Neural-network predictions for possibly hypothetical materials (not simulated directly).

At the ML-r²SCAN+rVV10 level, the (001) surface of Pd4Li7Mg (No. 1) shows a surface energy of 0.9 J/m2.

At the ML-r²SCAN level, a largely disordered LaTc/a-Al2O3 stack (remark: a learned potential made the glass; this method failed a lab check) shows an effective work function of 3.2 eV.

At the ML-r²SCAN+rVV10 level, Rb2LiSmCl6 (Fm-3m) shows an energy of formation of -2.5 eV/atom.

According to ML-r²SCAN, quasi-harmonic to first order, AuP10 (P-1) has a mean linear thermal expansion at 300 K by r2SCAN of 12 10⁻⁶/K.